# Neural-network predictions

With ML-r²SCAN, we obtain for MgCu4Bi in F-43m a mean linear CTE at 300 K of 20.3 ×10⁻⁶ K⁻¹. With ML-r2SCAN+rVV10, we obtain for Sc2La2SrBaS8 in P2/m, #10 an effective mass (holes) of 1.00 m0. Calculations on Mg and Hg on each other's sites in HgMg4Te5 in R3m (charge: 0) with ML-r2SCAN+rVV10 yield a close anti-site pair energy of -0.11 eV. With ML-r2SCAN+rVV10, we obtain for ReHf in Pnma, #62 an enthalpy of formation of -0.30 eV atom⁻¹. With ML-r2SCAN on a learned potential's paths, we obtain for oxygen vacancy hopping in La2TeO6 in P1, #1 (ion charge: -2, path: the easiest) a migration barrier of 0.72 eV. With ML-r2SCAN+rVV10, we obtain for GeSbSeS glass (atomic ratio Ge:Sb:Se:S = 13:18:51:18) (remark: a learned potential made the glass) an elastic modulus of 16.4 GPa. With ML-r²SCAN, we obtain for KSbF6 in R-3m, #166 a me* of 0.83 m0. With ML-r2SCAN+rVV10, we obtain for a neutral tellurium monovacancy in In2GeTe in R-3m, #166 (under tellurium-rich conditions) an energy of formation of 1.86 eV.